* Y₃CoAu₂ (#164): ML-r2SCAN plasma frequency 3.67 eV
* Bi₄NiS₇ (#12), at 300 kelvin: ML-r2SCAN κL (isotopically pure) 1.19 W/m·K